Calculated results with some random noise added

formula & symmetry & system & theory & remark & result \\
\hline
4H-SiC & - & Cl on the C sublattice directly beside a vacancy left by a missing C atom & approximate HSE06 & Cl_C–v_C(+1) has rearranged away from the named sites; Cl_C–v_C(0) has rearranged away from the named sites & E_C − ε(+1/0) 0.53 eV \\
Hf0.5Zr0.5O2 in hafnia's polar orthorhombic form, with Hf and Zr in alternate (001) planes & - & Mg_Hf-Mg_Hf complex & approximate HSE06 & the host may rearrange around Mg_Hf–Mg_Hf(-2); Mg_Hf–Mg_Hf(-4) can rearrange into a lower defect; Mg_Hf–Mg_Hf(-4) may not be converged & -2/-4 level below the conduction band minimum 4.32 eV \\
theta-Al2O3 & - & nearest-neighbor pair of Si in place of one Al atom and Hf substituting for Al & approximate HSE06 & - & transition level below conduction band (+2/0) 1.67 eV \\
h-BN & P63/mmc & vacancy on the N site beside C in place of one B atom & approximate HSE06 & C_B–v_N can rearrange into a lower defect & +1/0 thermodynamic level below the CBM 3.35 eV \\